Machine-learning estimates:

Calculations on CsTaNiS3 [P21/m, monoclinic] with ML-DFT (PBEsol) yield a heat of formation of -1.06 eV per atom.

With ML-r2SCAN meta-GGA, we obtain for Eu2CuS3 [Pnma, orthorhombic] a heat of formation of -1.79 eV per atom.

Calculations on Li3Ho4F15 [Pmma, orthorhombic] with ML-r2SCAN meta-GGA yield a heat of formation of -3.92 eV per atom.

With ML-r2SCAN meta-GGA, we obtain for Ba2LaRuO6 [Fm-3m, cubic] a heat of formation of -2.66 eV per atom.